| Compound | Space group | Method | Elastic tensor component C11 [GPa] |
|---|---|---|---|
| Sc2TiZnO | P4/mmm | ML-r2SCAN | 215 |
| YPtPd11 | C2/m | ML-r2SCAN | 244 |
| La2PtAgAl6 | P4mm | ML-r2SCAN | 153 |
| GdSc2GeP3Pd2 | P-6m2 | ML-r2SCAN | 191 |